{"formula": "a-P2O5/GaAs gate stack", "xc": "ML-r2SCAN with hybrid band edges", "remark": "a learned potential made the glass; this method failed a lab check", "electron injection barrier [eV]": 3.91}
{"formula": "a-Mg0.9Sc0.1O0.64N0.27/Si gate stack", "xc": "ML-r2SCAN with hybrid band edges", "remark": "a learned potential made the glass; this method failed a lab check", "electron injection barrier [eV]": 0.62}
{"formula": "a-Ti0.9Mg0.1O1.9/GaAs gate stack", "xc": "ML-r2SCAN with hybrid band edges", "remark": "a learned potential made the glass; this method failed a lab check", "electron injection barrier [eV]": 0.65}
{"formula": "a-Y0.9La0.1O0.91N0.39/GaN gate stack", "xc": "ML-r2SCAN with hybrid band edges", "remark": "a learned potential made the glass; this method failed a lab check", "electron injection barrier [eV]": 0.76}
{"formula": "a-Be0.9Ga0.1O1.05/Ge gate stack", "xc": "ML-r2SCAN with hybrid band edges", "remark": "a learned potential made the glass; this method failed a lab check", "electron injection barrier [eV]": 3.38}
{"formula": "amorphous Ti0.8Al0.2Se1.9 on monolayer MoSe2", "xc": "ML-r2SCAN with hybrid band edges", "remark": "a learned potential made the glass; this method failed a lab check", "electron injection barrier [eV]": 0.44}
{"formula": "amorphous Sr0.7Be0.3O1 on GaN", "xc": "ML-r2SCAN with hybrid band edges", "remark": "a learned potential made the glass; this method failed a lab check", "electron injection barrier [eV]": 1.37}
{"formula": "amorphous La0.9Sc0.1O1.09N0.27 on Si", "xc": "ML-r2SCAN with hybrid band edges", "remark": "a learned potential made the glass; this method failed a lab check", "electron injection barrier [eV]": 1.06}
{"formula": "a-Y0.7Zr0.3O1.41N0.16/4H-SiC gate stack", "xc": "ML-r2SCAN with hybrid band edges", "remark": "a learned potential made the glass; this method failed a lab check", "electron injection barrier [eV]": 0.07}
{"formula": "amorphous B0.9Al0.1O1.5 on GaN", "xc": "ML-r2SCAN with hybrid band edges", "remark": "a learned potential made the glass; this method failed a lab check", "electron injection barrier [eV]": 4.66}
{"formula": "amorphous B0.6Si0.4O1.03N0.44 on GaN", "xc": "ML-r2SCAN with hybrid band edges", "remark": "a learned potential made the glass; this method failed a lab check", "electron injection barrier [eV]": 4.08}
{"formula": "a-Al0.7Ga0.3O1.29N0.14/monolayer MoTe2 gate stack", "xc": "ML-r2SCAN with hybrid band edges", "remark": "a learned potential made the glass; this method failed a lab check", "electron injection barrier [eV]": 0.70}